Properties predicted by machine learning for materials that may not exist.

Y<sub>3</sub>Ag<sub>3</sub>SnS<sub>8</sub> (R-3m); ML-DFT-r2SCAN; Debye temp.: 230 K
Sn<sub>10</sub>H<sub>11</sub>Cl<sub>2</sub>N<sub>3</sub>Pd (P-1); ML-r2SCAN+rVV10; crystallographic density D<sub>x</sub>: 4.62 g cm⁻³